Estimates for ideal, clean interfaces

ML-predicted r2SCAN+rVV10 run on Pm-3m LaZn(110) on Fm-3m NdSb(100) finished: ideal work of separation (W_sep) = 1.29 J m⁻²
ML-predicted r2SCAN+rVV10 run on film of F-43m AlAs(110) on Pn-3m SiC2N4(110) finished: ideal work of separation (W_sep) = 0.82 J m⁻²
ML-predicted r2SCAN+rVV10 run on film of Pm-3m YbIn(110) on Pm-3m SrMg(100) finished: ideal work of separation (W_sep) = 1.53 J m⁻²
ML-predicted r2SCAN+rVV10 run on film of Pm-3n Mo3Si(100) on Fm-3m Pb(100) finished: ideal work of separation (W_sep) = 2.35 J m⁻²
ML-predicted r2SCAN+rVV10 run on film of P63/mmc V2AlC(0001) on P2/c InTaO4(110) (remark: this method failed a lab check: work of separation) finished: ideal work of separation (W_sep) = 2.74 J m⁻²
ML-predicted r2SCAN+rVV10 run on film of R-3m PtCoO2(0001) on P4/nmm ZrSiS(001) finished: ideal work of separation (W_sep) = 3.29 J m⁻²
ML-predicted r2SCAN+rVV10 run on Pnma CuSbS2(001) on I41/a BaMoO4(001) finished: ideal work of separation (W_sep) = 0.36 J m⁻²
ML-predicted r2SCAN+rVV10 run on film of Fm-3m Cu(100) on I41md TaAs(103) finished: ideal work of separation (W_sep) = 2.42 J m⁻²
ML-predicted r2SCAN+rVV10 run on film of P-3m1 CaI2(0001) on F-43m AlP(100) finished: ideal work of separation (W_sep) = 0.22 J m⁻²
ML-predicted r2SCAN+rVV10 run on film of P63/mmc Os(10-11) on F-43m CuCl(110) (remark: this method failed a lab check: work of separation) finished: ideal work of separation (W_sep) = 2.18 J m⁻²
ML-predicted r2SCAN+rVV10 run on film of P63/m Nb3S4(10-10) on R-3m BaSiF6(10-10) (remark: this method failed a lab check: work of separation) finished: ideal work of separation (W_sep) = 0.58 J m⁻²
ML-predicted r2SCAN+rVV10 run on P6/mmm HfB2(0001) on P63/mmc Co(0001) finished: ideal work of separation (W_sep) = 4.89 J m⁻²
ML-predicted r2SCAN+rVV10 run on film of P63/mmc RhTe(10-10) on Pm-3m LaZn(100) finished: ideal work of separation (W_sep) = 2.42 J m⁻²
ML-predicted r2SCAN+rVV10 run on film of Pbca HfO2(010) on I-43d Sc4C3(100) finished: ideal work of separation (W_sep) = 2.69 J m⁻²
ML-predicted r2SCAN+rVV10 run on film of P63/mmc Cr2AlC(10-10) on P-6m2 MoP(0001) finished: ideal work of separation (W_sep) = 3.22 J m⁻²
ML-predicted r2SCAN+rVV10 run on film of R-3m Al4C3(0001) on I41/a SrZnF4(001) finished: ideal work of separation (W_sep) = 0.84 J m⁻²
ML-predicted r2SCAN+rVV10 run on I41md NbP(101) on P-3m1 La2O2S(0001) (remark: this method failed a lab check: work of separation) finished: ideal work of separation (W_sep) = 1.3 J m⁻²
ML-predicted r2SCAN+rVV10 run on AgMg(110) bonded to TaN-terminated ε-Fe2N-structured Ta2N(10−11) (remark: this method has passed no lab check, and failed one on pairs that react) finished: separation work = 2.01 J m⁻²
ML-predicted r2SCAN+rVV10 run on film of P3121 IrGe4(10-11) on P4/mmm NbRu(101) finished: ideal work of separation (W_sep) = 3.37 J m⁻²
ML-predicted r2SCAN+rVV10 run on film of Fm-3m ZrC(100) on P63/mmc Cr2AlC(0001) finished: ideal work of separation (W_sep) = 3.75 J m⁻²
ML-predicted r2SCAN+rVV10 run on film of Fm-3m Mg2Ge(110) on Fddd BaAu2P4(001) finished: ideal work of separation (W_sep) = 1.45 J m⁻²
ML-predicted r2SCAN+rVV10 run on film of Fm-3m Ir2P(100) on I-42d AgAlS2(101) (remark: this method failed a lab check: work of separation) finished: ideal work of separation (W_sep) = 2.28 J m⁻²
ML-predicted r2SCAN+rVV10 run on film of Imm2 Cu2SnTe3(010) on I4/m Ti5Te4(110) finished: ideal work of separation (W_sep) = 0.48 J m⁻²
ML-predicted r2SCAN+rVV10 run on I4/mmm WSi2(001) on Pna21 ZnSiN2(100) (remark: this method failed a lab check: work of separation) finished: ideal work of separation (W_sep) = 2.71 J m⁻²
ML-predicted r2SCAN+rVV10 run on film of Fm-3m LaBi(100) on Pm-3n W(100) finished: ideal work of separation (W_sep) = 2.36 J m⁻²
ML-predicted r2SCAN+rVV10 run on Zr(0001) bonded to B-terminated aluminium diboride-structured ScB2(11−21) (remark: this method has passed no lab check, and failed one on pairs that react) finished: separation work = 4.96 J m⁻²
ML-predicted r2SCAN+rVV10 run on film of P42/mnm TaO2(100) on Cmcm Y3Ge4(001) finished: ideal work of separation (W_sep) = 1.16 J m⁻²
ML-predicted r2SCAN+rVV10 run on film of I4/mmm NbGa3(112) on P21/m TaSe3(001) finished: ideal work of separation (W_sep) = 1.04 J m⁻²
ML-predicted r2SCAN+rVV10 run on Cmc21 MoP2(010) on P4/mmm CoPt(001) finished: ideal work of separation (W_sep) = 3.68 J m⁻²
ML-predicted r2SCAN+rVV10 run on P63/mmc Co(0001) on I-42d CuAlS2(110) (remark: this method failed a lab check: work of separation) finished: ideal work of separation (W_sep) = 1.64 J m⁻²
ML-predicted r2SCAN+rVV10 run on R-3m GaGeTe(0001) on Fm-3m Rb2SnCl6(110) finished: ideal work of separation (W_sep) = 0.2 J m⁻²
ML-predicted r2SCAN+rVV10 run on film of Pm-3n V3Ge(100) on Immm V3B4(001) finished: ideal work of separation (W_sep) = 4.97 J m⁻²